Estimates, from a fitted model

Columns: ML-estimated band gap [eV]; ML-estimated indentation hardness [GPa]; ML-estimated enthalpy of formation [eV/at.]; ML-estimated Debye temperature [kelvin]
Cs2Se (cesium selenide): 3.26 0.401 -1.32 114
CsBr0.92Cl0.08: 7.02 0.170 -2.12 146
K0.5Rb0.5AgZrSe3: 1.22 1.48 -1.20 186
Zn0.98Cu1.886Ag0.164Ge0.99Se4: 1.34 2.88 -0.44 259
Ga0.97Hg0.1Sb0.9Te0.03: 0.60 3.63 -0.19 244
FePb2C6N5.52As0.48: 3.58 2.00 0.29 228
Mn0.45Ba2.55LaYS6: 2.25 2.38 -2.31 254
Ag3SBr0.27I0.73: 1.02 0.56 -0.20 138
Cs3CdPbI7 (cesium cadmium lead iodide): 2.74 0.56 -1.21 103
Ca3Se3ClO8: 4.77 2.84 -2.09 329
Ce3AlZn9GaAs11: 0.64 4.41 -0.62 278
Ba8Ge4S15: 3.17 1.99 -1.71 212
Na2Cd(CS3)2: 3.12 1.02 -0.52 205
cubic K0.97Rb0.03F (potassium rubidium fluoride) (Fm-3m, no. 225): 10.41 0.296 -2.95 323
Cu1.9885Ag0.0615Be0.98Sn0.99Se4: 1.25 3.09 -0.48 267
hexagonal Co3AsSe4Br (P6_3mc, no. 186): 1.41 2.87 -0.39 215